plutonium dioxide in No. 227 by ML-r2SCAN+rVV10 (remark: without LO-TO splitting) => highest-frequency Γ mode without LO–TO splitting 518 cm^-1
Fr$_{2}$ZnF$_{5}$ (francium zinc fluoride) in No. 63 by ML-r²SCAN (remark: without LO-TO splitting) => highest-frequency Γ mode without LO–TO splitting 478 cm^-1
CaBeB2O5 in C2 by ML-r²SCAN (remark: without LO-TO splitting) => highest-frequency Γ mode without LO–TO splitting 1426 cm^-1
ZnHgSe$_{2}$ (zinc mercury selenide) in No. 31 by ML-r²SCAN (remark: without LO-TO splitting) => highest-frequency Γ mode without LO–TO splitting 215 cm^-1
B$_{2}$WO$_{6}$ in No. 142 by ML-r²SCAN (remark: without LO-TO splitting) => highest-frequency Γ mode without LO–TO splitting 1409 cm^-1
MnGeN$_{3}$ in No. 14 by ML-r2SCAN+U (remark: without LO-TO splitting) => highest-frequency Γ mode without LO–TO splitting 991 cm^-1
AlIn$_{4}$Sb$_{3}$O$_{12}$ in No. 9 by ML-r²SCAN (remark: without LO-TO splitting) => highest-frequency Γ mode without LO–TO splitting 775 cm^-1
CuZnGaF$_{6}$ (copper zinc gallium fluoride) in No. 72 by ML-r²SCAN (remark: without LO-TO splitting) => highest-frequency Γ mode without LO–TO splitting 560 cm^-1
strontium hydroxide in No. 62 by ML-r2SCANh (remark: without LO-TO splitting) => highest-frequency Γ mode without LO–TO splitting 3775 cm^-1
ZnSnTeO$_{6}$ in No. 163 by ML-r²SCAN (remark: without LO-TO splitting) => highest-frequency Γ mode without LO–TO splitting 719 cm^-1
Gd$_{4}$TiO$_{8}$ (gadolinium titanium oxide) in No. 62 by ML-r²SCAN (remark: without LO-TO splitting) => highest-frequency Γ mode without LO–TO splitting 783 cm^-1
Ti$_{3}$Mn$_{2}$Cr$_{3}$F$_{22}$ (titanium manganese chromium fluoride) in No. 25 by ML-r2SCAN+U (remark: without LO-TO splitting) => highest-frequency Γ mode without LO–TO splitting 653 cm^-1
Y$_{3}$MoN$_{5}$ (yttrium molybdenum nitride) in No. 2 by ML-r²SCAN (remark: without LO-TO splitting) => highest-frequency Γ mode without LO–TO splitting 886 cm^-1
Cd$_{3}$GeAs$_{2}$S$_{2}$ in No. 119 by ML-r2SCAN+rVV10 (remark: without LO-TO splitting) => highest-frequency Γ mode without LO–TO splitting 326 cm^-1
CsMg4BiSb2 in P4/mmm by ML-r2SCAN+rVV10 (remark: without LO-TO splitting) => highest-frequency Γ mode without LO–TO splitting 277 cm^-1
C$_{10}$H$_{10}$CuSr$_{6}$O$_{6}$ in No. 2 by ML-r2SCAN+rVV10 (remark: without LO-TO splitting) => highest-frequency Γ mode without LO–TO splitting 3169 cm^-1
Rh$_{4}$Pt intermetallic in No. 87 by ML-r²SCAN (remark: without LO-TO splitting) => highest-frequency Γ mode without LO–TO splitting 214 cm^-1
K$_{3}$YBi$_{2}$Te$_{6}$ (potassium yttrium bismuth telluride) in No. 12 by ML-r2SCAN+rVV10 (remark: without LO-TO splitting) => highest-frequency Γ mode without LO–TO splitting 161 cm^-1
HfC$_{2}$O$_{4}$ in No. 15 by ML-r2SCAN+rVV10 (remark: without LO-TO splitting) => highest-frequency Γ mode without LO–TO splitting 1736 cm^-1
CsSr$_{2}$Zn$_{2}$Fe$_{3}$F$_{15}$ in No. 2 by ML-r2SCAN+U (remark: without LO-TO splitting) => highest-frequency Γ mode without LO–TO splitting 504 cm^-1
FeTaTe4 in I422 by ML-r²SCAN (remark: without LO-TO splitting) => highest-frequency Γ mode without LO–TO splitting 240 cm^-1
ZnCr2S4 in Fd-3m by ML-PBEsol+U (remark: without LO-TO splitting) => highest-frequency Γ mode without LO–TO splitting 393 cm^-1
La$_{2}$CoTiO$_{6}$ (lanthanum cobalt titanium oxide) in No. 15 by ML-r²SCAN (remark: without LO-TO splitting) => highest-frequency Γ mode without LO–TO splitting 706 cm^-1
CsGaO2 in Fd-3m by ML-r2SCAN0 (remark: without LO-TO splitting) => highest-frequency Γ mode without LO–TO splitting 859 cm^-1
GdGeO$_{2}$ in No. 166 by ML-HSE06 (remark: without LO-TO splitting) => highest-frequency Γ mode without LO–TO splitting 632 cm^-1
TaTi$_{6}$Ga$_{4}$Sb$_{3}$Pt$_{7}$ in No. 122 by ML-r²SCAN (remark: without LO-TO splitting) => highest-frequency Γ mode without LO–TO splitting 294 cm^-1
SrAg$_{2}$SnSeTe$_{3}$ in No. 1 by ML-r2SCAN+rVV10 (remark: without LO-TO splitting) => highest-frequency Γ mode without LO–TO splitting 217 cm^-1
Sr$_{3}$InRuO$_{6}$ (strontium indium ruthenium oxide) in No. 167 by ML-r2SCANh (remark: without LO-TO splitting) => highest-frequency Γ mode without LO–TO splitting 610 cm^-1
Gd2Hf2O7 in Pnma by ML-r²SCAN (remark: without LO-TO splitting) => highest-frequency Γ mode without LO–TO splitting 784 cm^-1
CoP$_{3}$O$_{9}$ in No. 9 by ML-r²SCAN (remark: without LO-TO splitting) => highest-frequency Γ mode without LO–TO splitting 1292 cm^-1
LiInGe$_{2}$O$_{6}$ in No. 3 by ML-r²SCAN (remark: without LO-TO splitting) => highest-frequency Γ mode without LO–TO splitting 854 cm^-1
U2O5 in C2/c by ML-r2SCAN+U (remark: without LO-TO splitting) => highest-frequency Γ mode without LO–TO splitting 773 cm^-1